# Predictions of a model fitted to DFT (not calculations)

ML-r²SCAN run on Pr6Nd4O15 [P2/m, #10] finished: ε_∞ = 4.2
ML-r²SCAN and r²SCAN+rVV10 run on CaSc2S4 [C2, #5] finished: ε_∞ = 6.5
ML-r²SCAN and HSE06 run on Ba2SrCaZn4S8 [P-1, #2] finished: ε_∞ = 4.9
ML-HSE06 run on SrCa2GeSe4 [P2/m, #10] finished: ε_∞ = 6.5
ML-r²SCAN+U and HSE06 run on Ag2Mn(BO3)2 [R-3, #148] finished: ε_∞ = 5.0
ML-r²SCAN run on BaSnNbN3 [Pna21] finished: r2SCAN electronic dielectric constant = 6.8
ML-r²SCAN run on Ba2BeMn2O7 [P-42_1m, #113] finished: ε_∞ = 4.2
ML-r²SCAN and HSE06 run on Gd2GeO5 [Pnma, #62] finished: ε_∞ = 3.7
ML-PBEsol+U, on the structure from r²SCAN run on Gd3TiMo2P4N15 [Ia-3d, #230] finished: ε_∞ = 10
ML-r²SCAN run on MgB16Mo5O40 [P1, #1] finished: ε_∞ = 2.9
ML-r²SCAN run on Ca2HfO4 [P31m, #157] finished: r2SCAN electronic dielectric constant = 3.6
ML-HSE06 run on Ag2MgZrS4 [I-4] finished: ε_∞ = 5.3